Estimated by a model fitted to DFT

compound & symmetry & case & method & migration barrier [eV] \\
\hline
Y2O3 & Ia-3 & Co migration by the interstitial mechanism, bixbyite, charge +3 & estimated DFT (r2SCAN) & 1.64 \\